All results below come from a machine-learned surrogate that estimates what the named method would give; none is a calculation or measurement. Some random noise has been added.

Within ML-predicted DFT-HSE06, the Eb for neutral defects (energy cost of separating the pair) for the Zn–Co complex (Zn_i–Co_i) in tetragonal SrTiO3 comes to about 0.7 eV.
Density functional theory with ML-predicted DFT-HSE06 puts the binding energy of the complex for neutral pair from neutral constituents (isolated defects minus complex) for interstitial Au next to interstitial Ta in Si2N2O (Cmc21) at 2.7 eV.
We report the ML-predicted DFT-HSE06 binding energy (positive if they attract) (between neutral defects) for the Zn–Zn complex (Zn_C–Zn_i) in C (Fd-3m, #227) as 6.01 eV.
What does ML-predicted DFT-HSE06 give for the binding energy (positive if they attract) (between neutral defects) of Br on O's site next to interstitial O in alpha-quartz GeO2 (P3121)? about 2.8 eV.
In the case of a defect pair of Ru in an interstitial position and a vacancy on the Al sublattice in 2H-aluminum nitride, the pairing energy (> 0 is attractive) for neutral pair from neutral constituents from ML-predicted DFT-HSE06 is about 9.3 eV.
The ML-predicted DFT-HSE06 data give the pair binding energy (energy cost of separating the pair) for neutral pair from neutral constituents for a defect pair of an Al dopant on a W site and a Si dopant on a Se site in 2H-tungsten diselenide as 0.9 eV.
[ML-predicted DFT-HSE06] The binding energy (positive if they attract) (between neutral defects) for vanadium in an interstitial position neighboring a vacancy on the nitrogen sublattice in GaN is about 2.5 eV.
System: an Y–H defect pair (Y$_{\mathrm{In}}$–H$_{\mathrm{i}}$) in bixbyite In$_2$O$_3$ (Ia-3); functional: ML-predicted DFT-HSE06; binding energy (positive if they attract) (between neutral defects): about 0.7 eV.
The value we adopt for the ML-predicted DFT-HSE06 binding energy (positive if bound) for neutral pair from neutral constituents of Zr-site Cu adjacent to interstitial Na in zirconium orthosilicate (ZrSiO4) (No. 141) is 6.08 eV.
